Surrogate-model predictions for possibly hypothetical materials

[ML-DFT-r2SCAN] LaPdSe in P63/mmc, (10-12) surface: r²SCAN ΔE_ads(S) = -2.33 eV
[ML-RPBE] CoTi2V in No. 123, (212) surface: energy of hydrogen adsorption with the revised Perdew–Burke–Ernzerhof (RPBE) functional = -0.86 eV